Rough figures, taken from calculations and perturbed at random

m-HfO2, (Ti_Hf + C_O) complex / approximate HSE06 (remark: some electrons of C_O–Ti_Hf(-3) may be the host's own) / (3-/2-) triple acceptor level above the valence band: 5.09 eV